Surrogate-model predictions

Crystal & Symmetry & Case & Theory & Remark & Result \\
\hline
4H-SiC & P63mc & Cl on C's site next to interstitial Ni & ML-HSE06 & - & E$_b$ (> 0 is attractive) for (Cl$_\text{C}$–Ni$_\text{i}$) (q = +1) from Cl$_\text{C}$ (q = +1) + Ni$_\text{i}$ (q = 0) 1.14 eV \\
HfO2 & Pca21 & Te migration by the vacancy mechanism, polar orthorhombic, on O's site, paired with a vacancy of O, charge 0 & ML-HSE06 & - & migration barrier 3.15 eV \\
zinc-blende boron nitride & F$\bar{4}$3m & Y–vacancy pair moving on the B sublattice, triply negative & estimated r²SCAN & - & migration barrier 3.8 eV \\
ordered Hf$_{0.5}$Zr$_{0.5}$O$_2$ & Pc & Zn substituting for Hf complexed with a Hf vacancy, an ordered alloy & surrogate HSE06 & - & E$_b$ (> 0 is attractive) for neutral pair from neutral constituents 1.4 eV \\
wurtzite aluminium nitride & P6$_3$mc & Re hopping between interstitial positions, net charge 0 & ML-HSE06 & - & migration barrier 1.51 eV \\
diamond-cubic germanium & Fd$\bar{3}$m & substitutional C atom complexed with Mn in an interstitial position & ML-predicted HSE06 & shallow levels aren't counted & (+/0) CTL above the VBM 0.53 eV \\
wurtzite gallium mononitride & P6$_3$mc & Cl hopping between interstitial positions, triply positive & surrogate HSE06 & - & migration barrier 1.54 eV \\
monoclinic zirconium(IV) oxide & P2$_1$/c & Ca substituting for Zr complexed with I substituting for O & surrogate HSE06 & - & E$_b$ (> 0 is attractive) for (Ca$_\text{Zr}$–I$_\text{O}$) (q = -1) from Ca$_\text{Zr}$ (q = -2) + I$_\text{O}$ (q = +1) 1.01 eV \\
zinc-blende gallium monoarsenide & F$\bar{4}$3m & Na substituting for Ga complexed with Y substituting for Ga & ML-estimated HSE06 & shallow levels aren't counted & (0/-) CTL below the CBM 1.14 eV \\
theta-aluminum(III) oxide & - & Nb substituting for Al complexed with Sb substituting for Al & ML-HSE06 & - & E$_b$ (> 0 is attractive) for (Nb$_\text{Al}$–Sb$_\text{Al}$) (q = -1) from Nb$_\text{Al}$ (q = -1) + Sb$_\text{Al}$ (q = 0) 0.83 eV \\
wurtzite ZnO & P63mc & F on O's site next to Nb on Zn's site & surrogate HSE06 & shallow levels aren't counted & (3+/2+) CTL above the VBM 1.51 eV \\
rutile GeO2 & P42/mnm & N on O's site next to interstitial Li & estimated HSE06 & - & E$_b$ (> 0 is attractive) for (N$_\text{O}$–Li$_\text{i}$) (q = +4) from N$_\text{O}$ (q = +3) + Li$_\text{i}$ (q = +1) -0.6 eV \\
β-Si3N4 & P63/m & O on N's site next to Sr on Si's site & surrogate HSE06 & shallow levels aren't counted & (-/3-) CTL above the VBM 5.37 eV \\
hexagonal La2O3 & P-3m1 & Zr on La's site next to interstitial Be & ML-predicted HSE06 & - & E$_b$ (> 0 is attractive) for (Zr$_\text{La}$–Be$_\text{i}$) (q = -1) from Zr$_\text{La}$ (q = -1) + Be$_\text{i}$ (q = 0) 0.4 eV \\
cubic yttrium sesquioxide & Ia$\bar{3}$ & Ta substituting for Y complexed with W substituting for Y & ML-HSE06 & shallow levels aren't counted & (4+/3+) CTL above the VBM 2.42 eV \\